Estimated by a model fitted to DFT

{"compound": "zinc-blende GaP", "space_group": "F-43m, #216", "system": "F_i diffusion, charge state +1", "method": "estimated r²SCAN", "migration barrier [eV]": 1.32}
{"compound": "orthorhombic NiSi", "space_group": "Pnma, #62", "system": "diffusion of the Mn_Si-V_Si complex", "method": "ML-estimated r²SCAN", "migration barrier [eV]": 1.78}
{"compound": "4H-SiC", "space_group": "P6_3mc, #186", "system": "diffusion of the K_C-V_C complex, charge state +1", "method": "surrogate HSE06", "migration barrier [eV]": 5.26}
{"compound": "sapphire (Al2O3)", "system": "zinc–sulfur complex (Zn_Al–S_O)", "method": "ML-estimated HSE06", "association energy (S_O^1+ + Zn_Al^1- → (S_O-Zn_Al)^0, energy cost of separating the pair) [eV]": 1.06}
{"compound": "2H-MoS2", "space_group": "P63/mmc", "system": "Sn on Mo's site next to Ti on Mo's site", "method": "ML-HSE06", "association energy (Fermi level at the valence band maximum, energy cost of separating the pair) [eV]": 0.09}
{"compound": "wurtzite ZnO", "space_group": "P63mc", "system": "Ge on Zn's site next to interstitial N", "method": "ML-predicted HSE06", "association energy (Ge_Zn^2+ + N_i^1- → (Ge_Zn-N_i)^1+, energy cost of separating the pair) [eV]": 1.64}
{"compound": "hexagonal GaN", "system": "lithium–germanium complex (Li_i–Ge_Ga)", "method": "surrogate HSE06", "association energy (neutral defects, energy cost of separating the pair) [eV]": -0.47}
{"compound": "CuAu-I ordered In0.5Ga0.5As", "space_group": "P-4m2, #115", "system": "strontium–silicon complex (Sr_Ga–Si_As), chemically ordered alloy", "method": "ML-estimated HSE06", "remark": "shallow levels aren't counted", "(1+/0) level relative to the valence band maximum [eV]": 0.09}
{"compound": "cuprite Cu2O", "system": "scandium–nitrogen complex (Sc_Cu–N_O)", "method": "surrogate HSE06", "remark": "shallow levels aren't counted", "(1+/0) level relative to the valence band maximum [eV]": 1.74}
{"compound": "β-Si3N4", "space_group": "P6_3/m, #176", "system": "S_i diffusion, charge state +2", "method": "estimated HSE06", "migration barrier [eV]": 0.67}
{"compound": "zinc-blende GaAs", "space_group": "F-43m, #216", "system": "diffusion of the Li_Ga-V_Ga complex, charge state -5", "method": "ML-estimated HSE06", "migration barrier [eV]": 1.77}
{"compound": "h-BN", "space_group": "P63/mmc", "system": "O on N's site next to Zr on B's site", "method": "ML-estimated HSE06", "association energy (O_N^1- + Zr_B^1- → (O_N-Zr_B)^2-, energy cost of separating the pair) [eV]": 2.92}
{"compound": "ordered Hf0.5Zr0.5O2", "space_group": "Pc, #7", "system": "lithium–phosphorus complex (Li_i–P_O), chemically ordered alloy", "method": "ML-HSE06", "association energy (neutral defects, energy cost of separating the pair) [eV]": 3.27}
{"compound": "beta-Ga2O3", "space_group": "C2/m, #12", "system": "selenium–indium complex (Se_O–In_Ga)", "method": "ML-predicted HSE06", "remark": "shallow levels aren't counted", "(2+/0) level's depth below the conduction band minimum [eV]": 2.75}
{"compound": "diamond-cubic Ge", "system": "tin–oxygen complex (Sn_Ge–O_Ge)", "method": "ML-predicted HSE06", "association energy (Fermi level at the conduction band minimum, energy cost of separating the pair) [eV]": 0.59}
{"compound": "zircon-type ZrSiO4", "space_group": "I4_1/amd, #141", "system": "diffusion of the Cl_O-V_O complex, charge state +3", "method": "ML-predicted HSE06", "migration barrier [eV]": 2.76}